Ga3AsSe3 (Cm) by ML-r²SCAN+rVV10 and r²SCAN -> absolute hydrostatic piezoelectric constant d_h 2.57 pC/N
Nb2Ti2O9 (P2/c) by ML-DFT-r2SCAN -> κ_ph,min 1.67 W/m·K
C14H12N2O6Cd (C2/c) by ML-r²SCAN+rVV10 -> single-crystal elastic constant C33 37 GPa
CaLa2Mg15Rh6 (R-3m) by ML-DFT-r2SCAN -> optical reflectivity R at 450 nm 54.7 %
BaMg2ZnIn (I4mm) by ML-DFT-r2SCAN -> optical reflectivity R at 650 nm 63.7 %
Ti5HfSc4 (P4/mmm) by ML-DFT-r2SCAN -> formation enthalpy with spin-orbit coupling 0.09 eV/atom
Ag6Zn2MgGe3Te12 (P64) by ML-r²SCAN+rVV10 -> hole effective mass in the ab plane 0.77 mₑ
B6Sb2Mo4PdPt3 (C2221) by ML-DFT-r2SCAN -> single-crystal elastic constant C66 91.0 GPa